Calculated results with some random noise added

| formula | space group | system | functional | remark | result |
|---|---|---|---|---|---|
| IGZO (InGaZnO<sub>4</sub>) | P2/m, no. 10 | lithium-vacancy pair (Li<sub>Zn</sub>–Vac<sub>Ga</sub>), an ordered alloy | approximate HSE06 | the host may rearrange around Li_Zn–v_Ga(-1); Li_Zn–v_Ga can rearrange into a lower defect; the host may rearrange around v_Ga(0); v_Ga can rearrange into a lower defect | association energy for Li<sub>Zn</sub><sup>1-</sup> + Vac<sub>Ga</sub><sup>0</sup> -> (Li<sub>Zn</sub>-Vac<sub>Ga</sub>)<sup>1-</sup> (isolated defects minus complex) 0.52 eV |
| alpha-alumina | - | hafnium-vacancy pair (Hf<sub>Al</sub>–Vac<sub>O</sub>) | approximate HSE06 | - | E(0/1-) - E<sub>VBM</sub> 6.82 eV |
| ordered Hf<sub>0.5</sub>Zr<sub>0.5</sub>O<sub>2</sub> | Pc, no. 7 | aluminum-nitrogen pair (Al<sub>Hf</sub>–N<sub>O</sub>), an ordered alloy | approximate HSE06 | - | association energy for Al<sub>Hf</sub><sup>1-</sup> + N<sub>O</sub><sup>4+</sup> -> (Al<sub>Hf</sub>-N<sub>O</sub>)<sup>3+</sup> (isolated defects minus complex) 2.95 eV |
| rutile titanium dioxide | P4<sub>2</sub>/mnm, no. 136 | fluorine-niobium pair (F<sub>O</sub>–Nb<sub>Ti</sub>) | approximate HSE06 | sensitive to the host's soft mode | E<sub>CBM</sub> - E(2+/1+) 0.39 eV |
| β-silicon nitride | - | vacancy-oxygen pair (Vac<sub>Si</sub>–O<sub>i</sub>) | approximate HSE06 | the host may rearrange around v_Si–O_i(-6); v_Si–O_i(-6) may not be converged; v_Si–O_i can rearrange into a lower defect; v_Si(-4) may not be converged; v_Si can rearrange into a lower defect; the host may rearrange around O_i(-2) | association energy for Vac<sub>Si</sub><sup>4-</sup> + O<sub>i</sub><sup>2-</sup> -> (Vac<sub>Si</sub>-O<sub>i</sub>)<sup>6-</sup> (isolated defects minus complex) -1.63 eV |
| diamond cubic Si | Fd-3m | Sn on Si's site next to Sn on Si's site | approximate HSE06 | - | association energy for Sn<sub>Si</sub><sup>0</sup> + Sn<sub>Si</sub><sup>0</sup> -> (Sn<sub>Si</sub>-Sn<sub>Si</sub>)<sup>0</sup> (isolated defects minus complex) 0.1 eV |
| α-quartz silica | P3<sub>2</sub>21, no. 154 | gallium-lithium pair (Ga<sub>Si</sub>–Li<sub>i</sub>) | approximate HSE06 | Ga_Si–Li_i(-2) can rearrange into a lower defect; the host may rearrange around Ga_Si–Li_i(-2); some electrons of Ga_Si–Li_i(-2) may be the host's own; Ga_Si–Li_i can rearrange into a lower defect | E(0/2-) - E<sub>VBM</sub> 7.39 eV |
| wurtzite aluminum nitride | P6<sub>3</sub>mc, no. 186 | vacancy-hydrogen pair (Vac<sub>Al</sub>–H<sub>i</sub>) | approximate HSE06 | v_Al can rearrange into a lower defect | association energy for Vac<sub>Al</sub><sup>2-</sup> + H<sub>i</sub><sup>1+</sup> -> (Vac<sub>Al</sub>-H<sub>i</sub>)<sup>1-</sup> (isolated defects minus complex) 3.73 eV |
| wurtzite GaN | P63mc | Cd on Ga's site next to Zn on Ga's site | approximate HSE06 | - | E(1-/2-) - E<sub>VBM</sub> 1.25 eV |
| cubic boron nitride | - | silicon-silicon pair (Si<sub>B</sub>–Si<sub>B</sub>) | approximate HSE06 | - | association energy for neutral defects (isolated defects minus complex) 1.61 eV |
| cubic yttrium oxide | - | oxygen-oxygen pair (O<sub>i</sub>–O<sub>i</sub>) | approximate HSE06 | - | association energy for O<sub>i</sub><sup>1+</sup> + O<sub>i</sub><sup>1+</sup> -> (O<sub>i</sub>-O<sub>i</sub>)<sup>2+</sup> (isolated defects minus complex) -0.12 eV |
| zirconium silicate (ZrSiO<sub>4</sub>) | I4<sub>1</sub>/amd, no. 141 | aluminum-vacancy pair (Al<sub>Si</sub>–Vac<sub>O</sub>) | approximate HSE06 | - | E(1+/0) - E<sub>VBM</sub> 3.7 eV |